Estimates for ideal, clean interfaces

compound & functional & work of separation per unit area [J/m2] \\
\hline
Ta$_5$Si$_3$(110) [I4/mcm]/Nb$_2$Se$_3$(10-1) [P2$_1$/m] interface & ML-estimated r²SCAN+rVV10 & 1.98 \\